| formula | symmetry | theory | Drude plasma energy ħΩ_p [eV] |
|---|---|---|---|
| Al1 Mn2 | P-31m | ML-r2SCAN | 2.72 |
| Co3 Rh4 Zr1 | P4/mmm | ML-r2SCAN | 4.13 |
| Co1 Gd1 In5 | P4/mmm | ML-r2SCAN | 4.01 |
| Ga5 Ni2 Zn3 | Ibam | ML-r2SCAN | 4.85 |